compound; theory; electron barrier [eV]
rutile-type zinc fluoride (100)–gold (001) interface; ML-r2SCAN+rVV10 with HSE06 band edges; 1.15
zirconia (101) (tetragonal zirconia type)–copper (111) interface; ML-r2SCAN+rVV10 with HSE06 band edges; 1.67
Hf-terminated orthorhombic perovskite-type strontium hafnate (010)–cerium (001) interface; ML-r2SCAN+rVV10 with HSE06 band edges; 1.14
X2 oxyorthosilicate-type yttrium orthosilicate (001)–titanium nitride (001) interface; ML-r2SCAN+rVV10 with HSE06 band edges; 2.25
scheelite-type strontium molybdate (001)–indium (101) interface; ML-r2SCAN+rVV10 with HSE06 band edges; 0.75
rock salt-type scandium nitride (001)–copper (111) interface; ML-r2SCAN+rVV10 with HSE06 band edges; -0.17
bixbyite-type yttrium oxide (110)–indium (101) interface; ML-r2SCAN+rVV10 with HSE06 band edges; 1.92
Al(111) on Ca-ended CaZrO3(010) (orthorhombic perovskite structure); ML-r2SCAN+rVV10 with HSE06 band edges; 0.95
olivine-type magnesium orthosilicate (100)–palladium (001) interface; ML-r2SCAN+rVV10 with HSE06 band edges; 3.99
orthorhombic perovskite-type yttrium orthoaluminate (001)–iridium (111) interface; ML-r2SCAN+rVV10 with HSE06 band edges; 3.99
Hf-terminated orthorhombic perovskite-type strontium hafnate (101)–tantalum (110) interface; ML-r2SCAN+rVV10 with HSE06 band edges; 1.94
A-type sesquioxide-type lanthanum oxide (0001)–gold (001) interface; ML-r2SCAN+rVV10 with HSE06 band edges; 3.03
rock salt-type magnesium oxide (110)–cobalt aluminide (110) interface; ML-r2SCAN+rVV10 with HSE06 band edges; 2.89
wolframite-type magnesium tungstate (010)–cobalt aluminide (110) interface; ML-r2SCAN+rVV10 with HSE06 band edges; 0.66
shcherbinaite-type vanadium pentoxide (001)–cobalt (0001) interface; ML-r2SCAN+rVV10 with HSE06 band edges; 0.46
wurtzite-type zinc oxide (11−20)–cobalt (0001) interface; ML-r2SCAN+rVV10 with HSE06 band edges; 0.07
antifluorite-type sodium oxide (111)–Cu3Au (111) interface; ML-r2SCAN+rVV10 with HSE06 band edges; 2.55
fluorite-type strontium fluoride (110)–lead (001) interface; ML-r2SCAN+rVV10 with HSE06 band edges; 4.14
gallium oxide (100) (β-gallia type)–silver (001) interface; ML-r2SCAN+rVV10 with HSE06 band edges; 0.35
Ir(001) on BaO(001) (rock salt structure); ML-r2SCAN+rVV10 with HSE06 band edges; 1.61
wolframite-type zinc tungstate (010)–palladium (001) interface; ML-r2SCAN+rVV10 with HSE06 band edges; 1.04
Sb(0001) on AlF3(10−10) (rhombohedral trifluoride structure); ML-r2SCAN+rVV10 with HSE06 band edges; 2.19
berlinite-type gallium phosphate (01−12)–strontium (001) interface; ML-r2SCAN+rVV10 with HSE06 band edges; 1.59
X1 oxyorthosilicate-type lanthanum oxyorthosilicate (100)–bismuth (0001) interface; ML-r2SCAN+rVV10 with HSE06 band edges; 3.34
Tl(0001) on LiYF4(112) (scheelite structure); ML-r2SCAN+rVV10 with HSE06 band edges; 3.39
zircon-type yttrium orthovanadate (100)–zinc (0001) interface; ML-r2SCAN+rVV10 with HSE06 band edges; 0.29
B-type pentoxide-type tantalum pentoxide (100)–ruthenium aluminide (110) interface; ML-r2SCAN+rVV10 with HSE06 band edges; 1.03
Cu(001) on Y2O3(110) (bixbyite structure); ML-r2SCAN+rVV10 with HSE06 band edges; 2.30
rhombohedral perovskite-type lanthanum aluminate (11−20)–gold (111) interface; ML-r2SCAN+rVV10 with HSE06 band edges; 2.12
silicon nitride (10−10) (β-silicon nitride type)–bismuth (0001) interface; ML-r2SCAN+rVV10 with HSE06 band edges; 3.46
B-type pentoxide-type tantalum pentoxide (100)–rhodium (001) interface; ML-r2SCAN+rVV10 with HSE06 band edges; 1.36
Ir(001) on CaF2(110) (fluorite structure); ML-r2SCAN+rVV10 with HSE06 band edges; 4.88